- AuF12Fe3 (P-6m2, no. 187): ML-PBEsol+U static dielectric constant 7.8
- (1 0 -1)-oriented B2GeO5 surface (C2/c, no. 15): ML-DFT-r2SCAN ionization energy 8.01 eV
- calcium metastannate (P2_1, no. 4), Ca_Sn defect, optimal growth conditions for forming the defect: ML-r²SCAN with HSE06 band edges (remark: further charges may be stable) formation energy with Fermi level in mid gap 2.64 eV
- AgZnZr (P-6m2, no. 187), paired Zn-on-Ag and Ag-on-Zn antisites, charge: 0: ML-DFT-r2SCAN energy to exchange two nearby atoms 0.12 eV
- Cu9K (P-3, no. 147): ML-DFT-r2SCAN phonon-limited resistivity at 300 K 6.2 μΩ cm
- CaHf3Zr2N6 (C2/m): ML-DFT-r2SCAN plasma frequency 5.34 eV
- amorphous Si0.66B0.27Al0.07O1.83: ML-r²SCAN+rVV10 (remark: a learned potential made the glass) density 2.12 g/cm³
- Al2CuZr5 (Pbam, no. 55): ML-DFT-r2SCAN plasma frequency 2.54 eV